These calculated values have been blurred a little, so none is exact

## silicon, Te_Si substitutional defect immediately neighbouring Bi on the Si sublattice
approximate HSE06 results
+1/0 thermodynamic level (from VBM): 1.12 eV

## MgO (Fm-3m), 0 state of interstitially diffusing C, rock-salt, unpaired electrons: 2
approximate r2SCAN results
energy barrier for diffusion (excluding formation) (in all three dimensions): 2.77 eV

## zinc-blende SiGe (F-43m), Ga replacing a Si atom next to Sb in place of one Si atom, an ordered alloy
approximate HSE06 results
energy gain upon Ga_Si(-1) + Sb_Si(+1) → Ga_Si–Sb_Si(0): 0.11 eV

## HfZrO4 (Pc), Al at a site normally held by Zr and substitutional C on the O site side by side, an ordered alloy
approximate HSE06 results
remark: the host may rearrange around C_O(+4)
binding energy (positive if they attract) (Fermi level at mid-gap): 2.66 eV

## bixbyite In2O3 (Ia-3), N on O's site next to Sn on In's site
approximate HSE06 results
remark: the host may rearrange around N_O–Sn_In(+3)
energy gain upon N_O(+2) + Sn_In(+1) → N_O–Sn_In(+3): -0.57 eV

## zinc-blende InP, Be_In substitutional defect with S at a site normally held by P as its nearest neighbour
approximate HSE06 results
pair binding energy for a Fermi level at mid-gap: 0.3 eV

## 4H-SiC (P63mc), substitutional Al on the Si site adjacent to Si occupying one C site
approximate HSE06 results
distance of the 0/-1 level below the conduction band: 1.95 eV

## Y3Al5O12 (Ia-3d), Sn migration by the interstitial mechanism, garnet, charge +2
approximate HSE06 results
rate-limiting migration barrier (in all three dimensions): 0.75 eV

## wurtzite GaN, V_Ga defect paired with C substituting for N at nearest-neighbour distance
approximate HSE06 results
remark: C_N–v_Ga(+4) can rearrange into a lower defect; C_N–v_Ga(+2) can rearrange into a lower defect; C_N–v_Ga can rearrange into a lower defect
ε(+4/+2) referenced to the valence band edge: 0.36 eV

## ZnTe (F-43m), Ca on interstitial sites in the +2 charge state, zinc-blende
approximate HSE06 results
activation energy for migration (in all three dimensions): 1.58 eV

## Ge (Fd-3m), He atom at an interstitial site [0], diamond-cubic
approximate HSE06 results
kinetic barrier to long-range diffusion (in all three dimensions): 0.62 eV

## Y2O3 (Ia-3), migration of interstitial Ar, bixbyite, charge 0
approximate HSE06 results
migration barrier (in all three dimensions): 1.56 eV